Output of a DFT surrogate for known or invented materials (not calculations).

glassy Al22.9W8.9Hf2.4O65.8 / ML-r2SCAN+rVV10 (remark: a learned potential made the glass) / density: 4.9 g/cm³